Specification: ML-estimated high-frequency dielectric constant of K2GeO3, 2.6
The room-temperature ML-estimated high-frequency dielectric constant in Pb0.56Sn0.44Se is 21.6.
Assume the ML-estimated high-frequency permittivity of CaNbF7 is 3.39.
La2ZnMnO6 / ML-estimated electronic dielectric constant / 4.98
The ML-estimated high-frequency dielectric constant of Pb1.83Zn0.1Nb1.9O6.39 is usually quoted as 6.6.